Cu2PtAl3 intermetallic (P4/mmm)
functional: ML-r2SCAN
reflectance (λ = 450 nm): 63.5 %

Sm2Co5Ga2 intermetallic (R-3m)
functional: ML-r2SCAN
reflectance (λ = 450 nm): 53.5 %

ScLi3Fe2 intermetallic (Cmmm)
functional: ML-r2SCAN
reflectance (λ = 450 nm): 53.9 %

V6RhGa (Pm-3)
functional: ML-r2SCAN
reflectance (λ = 450 nm): 59.5 %

osmium aluminum silicide (Os4AlSi3) (I4)
functional: ML-r2SCAN
reflectance (λ = 450 nm): 40.1 %

Sr2La2CoGe2Rh (Imm2)
functional: ML-r2SCAN
reflectance (λ = 450 nm): 46.0 %

lanthanum gallium arsenide (La2GaAs2) (P6_3mc)
functional: ML-r2SCAN+rVV10
reflectance (λ = 450 nm): 38.4 %

hafnium tin tungsten selenide (HfSnWSe6) (P2_1/m)
functional: ML-r2SCAN+rVV10
reflectance (λ = 450 nm): 32.4 %